Output of a DFT surrogate for real and hypothetical materials.

We ran ML-r²SCAN with HSE06's shift on amorphous Si43Al38Sr19 oxide (remark: a learned potential made the glass; this method failed a lab check) and found that its estimated Tauc gap is 6.24 eV.
We ran ML-r²SCAN+D3 on amorphous S10Te90 (remark: a learned potential made the glass) and found that its formation energy is 0.10 eV per atom.
We ran ML-r²SCAN on a (11-20)-oriented surface of YPd8Cu4 (R3m) and found that its specific surface energy is 1.60 J m-2.
We ran ML-r²SCAN on V12Co4Te6Ru3O24 (P63/mmc) and found that its E_f is -1.82 eV per atom.